Properties predicted by machine learning for known or invented materials (not first-principles results)

Calculations on S_Zn in Zn2SeS (space group No. 55) with ML-r2SCAN+rVV10 with HSE06 band edges (remark: further charges may be stable) yield a transition level above valence band (0/-1) of 1.6 eV.